# Surrogate-model predictions (not simulated directly)

an ML model of the study of adsorption in HSE06 (starting from r²SCAN's structures) run on SiPd5Al2 (I4/mmm), (001) facet finished: adsorption energy E_ads of OH calculated with the HSE06 hybrid functional = -0.54 eV